Surrogate-model predictions

4H-SiC, nearest-neighbour configuration of a single Sb atom replacing Si and the P_Si substitutional defect / surrogate HSE06 / defect-pair binding energy for P_Si(+1) + Sb_Si(+1) + 2 e⁻ → P_Si–Sb_Si(0) 0.15 eV
monoclinic HfO2, B on Hf's site next to interstitial F / surrogate HSE06 / binding energy (positive if they attract) (B_Hf(-3) + F_i(-1) → B_Hf–F_i(-4)) 0.03 eV